Machine-learning estimates, not calculations

- interface between Al₃Sc(111) and Si-ended RuSi(111) (caesium chloride type): surrogate r²SCAN+rVV10 (remark: this method has passed no lab check, and failed one on pairs that react) work of separation 2.6 J/m²
- Im-3m K(100)/C2/c SrGeO₃(11-1): surrogate r²SCAN+rVV10 (remark: this method failed a lab check: work of separation) work of separation 0.5 J/m²
- interface between Os(0001) and InTaO₄(010) (wolframite type): surrogate r²SCAN+rVV10 (remark: this method failed a lab check: a work of adhesion's change between two substrates) work of separation 1.9 J/m²
- Fd-3m LaMg₂(111)/P6₃/mmc Ho(0001): surrogate r²SCAN+rVV10 work of separation 2.1 J/m²
- Fm-3m Co₂MnSi(111)/P-42₁m BaS₃(101): surrogate r²SCAN+rVV10 (remark: this method failed a lab check: work of separation) work of separation 2.3 J/m²
- P4₂/mnm TaO₂(110)/R-3c TeO₃(01-12): surrogate r²SCAN+rVV10 (remark: this method failed a lab check: work of separation) work of separation 4.2 J/m²
- Pm-3m LiTl(111)/I4/mmm Ba₂ZrO₄(001): surrogate r²SCAN+rVV10 (remark: this method failed a lab check: work of separation) work of separation 1.1 J/m²
- Pm-3m LaPb₃(111)/I4₁/a SrAu₂O₄(100): surrogate r²SCAN+rVV10 (remark: this method failed a lab check: work of separation) work of separation 2.6 J/m²
- Pd(001) on Ga-ended Ti2GaC(0001) (211 MAX structure): surrogate r²SCAN+rVV10 (remark: this method has passed no lab check, and failed one on pairs that react) work of separation 4.6 J/m²
- P63/mmc Nb2GaC(0001) on R-3m B13C2(01-15): surrogate r²SCAN+rVV10 work of separation 4.6 J/m²
- Fm-3m VN(100)/Pnma Ni₂Si(001): surrogate r²SCAN+rVV10 work of separation 2.2 J/m²
- Pm-3m Ti₃AlN(100)/Pa-3 PdAs₂(110): surrogate r²SCAN+rVV10 work of separation 2.7 J/m²
- Pm-3m SrHg(100)/R-3m Ca₂PI(10-14): surrogate r²SCAN+rVV10 (remark: this method failed a lab check: work of separation) work of separation 0.6 J/m²
- I4/mmm BaO₂(001)/P4₂/ncm AuI(001): surrogate r²SCAN+rVV10 work of separation 0.3 J/m²
- interface between CuAu(101) and SrF₂(111) (fluorite type): surrogate r²SCAN+rVV10 (remark: this method failed a lab check: a work of adhesion's change between two substrates) work of separation 0.5 J/m²
- F-43m YNiSb(110)/P-3m1 SnS₂(0001): surrogate r²SCAN+rVV10 work of separation 1.3 J/m²
- Im-3m Li(100) on R-3 Mo3Te4(10-11): surrogate r²SCAN+rVV10 work of separation 2 J/m²
- Pm-3n Nb₃Sn(100)/Pnnm CrB₄(101): surrogate r²SCAN+rVV10 work of separation 4.1 J/m²
- Pm-3m YMg(110)/Im-3m W(111): surrogate r²SCAN+rVV10 work of separation 3.2 J/m²
- Pm-3m TmIn₃(110)/Pm-3n Mo₃Ga(100): surrogate r²SCAN+rVV10 work of separation 3 J/m²
- Fm-3m Co₂FeAl(110)/Pm-3m AuZn(110): surrogate r²SCAN+rVV10 work of separation 3.1 J/m²
- R-3c InBO3(10-14) on P63mc CdSe(11-20): surrogate r²SCAN+rVV10 work of separation 0.4 J/m²
- Pbam Bi₂Al₄O₉(001)/F-43m AlAs(100): surrogate r²SCAN+rVV10 work of separation 1.5 J/m²
- P6/mmm YSi₂(10-10)/Fm-3m Ag(100): surrogate r²SCAN+rVV10 work of separation 2.4 J/m²
- P-6m2 MoP(0001) on Pm-3m VIr3(100): surrogate r²SCAN+rVV10 work of separation 6.5 J/m²
- Pm-3m Ba3SnO(100) on Fm-3m YB12(110): surrogate r²SCAN+rVV10 work of separation 1.9 J/m²
- Pm-3m HoTl(110)/Fm-3m MnSe(100): surrogate r²SCAN+rVV10 (remark: this method failed a lab check: work of separation) work of separation 1.4 J/m²
- interface between Li(110) and WO₃(001) (monoclinic tungsten trioxide type): surrogate r²SCAN+rVV10 (remark: this method failed a lab check: a work of adhesion's change between two substrates) work of separation 2.7 J/m²
- P6₃/mmc ScTe(10-10)/P-3m1 La₂O₂Se(0001): surrogate r²SCAN+rVV10 (remark: this method failed a lab check: work of separation) work of separation 0.7 J/m²
- P-3m1 HfTe₂(0001)/Fm-3m K₂Pt(111): surrogate r²SCAN+rVV10 (remark: this method failed a lab check: work of separation) work of separation 0.4 J/m²
- Pm-3m CuAu₃(100)/P6₃/mmc V₂GaC(0001): surrogate r²SCAN+rVV10 work of separation 4.2 J/m²
- I4₁/amd ScVO₄(101)/I4₁/a BaMoO₄(001): surrogate r²SCAN+rVV10 work of separation 1 J/m²